Machine-learning estimates for known or invented materials (not first-principles results)

crystal & symmetry & case & theory & result \\
\hline
C$_{16}$H$_{12}$ClNO$_2$S & Cc, no. 9 & - & ML-r2SCAN+rVV10 & hole mass 10.6 m_e \\
BaZr(PO$_4$)$_2$ & P$\bar{4}$n2, no. 118 & - & ML-r2SCAN & hole mass 5.2 m_e \\
Ba$_3$BeZr$_6$Cl$_{18}$ (barium beryllium zirconium chloride) & R$\bar{3}$c, no. 167 & - & ML-r2SCAN+rVV10 & hole mass 5.7 m_e \\
K3RbTc2Cl2F10 & Cmmm & - & ML-r2SCAN+rVV10 & hole mass 20.8 m_e \\
Sr$_2$H$_3$F & P$\bar{3}$m1, no. 164 & - & ML-r2SCAN & hole mass 0.45 m_e \\
C14H20FNOS & I-4 & - & ML-r2SCAN+rVV10 & hole mass 14.9 m_e \\
MgCd$_2$Sb$_6$ (magnesium cadmium antimonide) & F222, no. 22 & - & ML-r2SCAN+rVV10 & hole mass 0.45 m_e \\
BaMgSn$_2$Se$_6$ (barium magnesium tin selenide) & P2$_1$2$_1$2$_1$, no. 19 & - & ML-r2SCAN+rVV10 & hole mass 1.82 m_e \\
LiTiBeGaF8 & R-3c & - & ML-r2SCAN & hole mass 3.08 m_e \\
Na$_3$TaSe$_4$ (sodium tantalum selenide) & P$\bar{4}$3m, no. 215 & - & ML-HSE06 with spin-orbit coupling where it matters, averaged at 300 K, over all directions & mean hole mass in HSE06 2.22 mₑ \\
NaLuPo$_2$ & R$\bar{3}$m, no. 166 & - & ML-r2SCAN+rVV10 & hole mass 0.41 m_e \\
Li$_2$Al$_2$Se$_5$ (lithium aluminum selenide) & Ia$\bar{3}$d, no. 230 & - & ML-r2SCAN & hole mass 1.27 m_e \\
Ba$_2$O(OH)$_2$ & R$\bar{3}$m, no. 166 & - & ML-r2SCAN & hole mass 2.70 m_e \\
Ti2HgGe7N12 & Cm & - & ML-r2SCAN+rVV10, averaged at 300 K & mean hole mass 2.21 mₑ \\
Rb5Sc3UTeS12 & R-3m & - & ML-r2SCAN+rVV10 & hole mass 1.50 m_e \\
Ni$_2$HgPb$_6$Br$_6$O$_6$ & I4mm, no. 107 & carriers: holes & ML-HSE06 with spin-orbit coupling where it matters, averaged at 300 K, over all directions & mean hole mass in HSE06 1.27 mₑ \\